Estimates for ideal, clean interfaces

| formula | method | remark | work of separation [J/m2] |
|---|---|---|---|
| film of orthorhombic SrSnO3(001) on hexagonal MoSe2(0001) | ML-r2SCAN+rVV10 | - | 0.42 |
| P-3m1 Ta2C(0001) on Pm-3n Mo3Ga(111) | ML-r2SCAN+rVV10 | - | 4.87 |
| film of CsCl-type HoHg(111) on cubic TbNiSb(100) | ML-r2SCAN+rVV10 | this method failed a lab check: work of separation | 2.42 |
| film of rhombohedral Ni3Se2(10-11) on monoclinic Ni3Sn4(001) | ML-r2SCAN+rVV10 | - | 1.34 |
| film of bcc Cs(100) on tetragonal NbAs(101) | ML-r2SCAN+rVV10 | - | 1.37 |
| Be(0001) bonded to Sr2TiO4(001) | ML-r2SCAN+rVV10 | this method failed a lab check: a work of adhesion's change between two substrates | 1.12 |
| film of cubic Ir(110) on orthorhombic CaAg(001) | ML-r2SCAN+rVV10 | - | 3.16 |
| Pm-3m LaZn(110) on R3c BiAlO3(11-20) | ML-r2SCAN+rVV10 | this method failed a lab check: work of separation | 3.38 |
| film of tetragonal PdHg(110) on C15 PrMg2(110) | ML-r2SCAN+rVV10 | - | 2.41 |
| film of cubic Lu2Ti2O7(100) on tetragonal BaSe3(001) | ML-r2SCAN+rVV10 | - | 0.8 |
| film of hexagonal CrSb(10-10) on rock-salt TbTe(100) | ML-r2SCAN+rVV10 | - | 1.05 |
| film of orthorhombic Pt3Ge2(100) on C15 MgCu2(110) | ML-r2SCAN+rVV10 | - | 3.49 |